Surrogate-model predictions

crystal	theory	remark	work of separation [J/m²]
film of tetragonal FeNi(101) on orthorhombic Cu3Ge(100)	ML-estimated r2SCAN+rVV10	-	3.7
film of tetragonal Cr5B3(101) on tetragonal ZrAl3(001)	ML-estimated r2SCAN+rVV10	-	4.3
film of cubic GaAs(100) on rhombohedral NaYS2(10-14)	ML-estimated r2SCAN+rVV10	-	0.8
Ca(001) on ZrSi2(001) (C49 structure)	ML-estimated r2SCAN+rVV10	this method has passed no lab check, and failed one on pairs that react	1.6
film of trigonal Ag2F(01-11) on cubic GaAs(110)	ML-estimated r2SCAN+rVV10	this method failed a lab check: work of separation	1
film of monoclinic Ta2Te3(20-1) on rhombohedral Ge4As2Te7(0001)	ML-estimated r2SCAN+rVV10	this method failed a lab check: work of separation	0.3
film of tetragonal Ta2Se(001) on cubic Ge(111)	ML-estimated r2SCAN+rVV10	this method failed a lab check: work of separation	0.6
Fm-3m LaTe(100) on P6/mmm TiB2(10-11)	ML-estimated r2SCAN+rVV10	-	1.6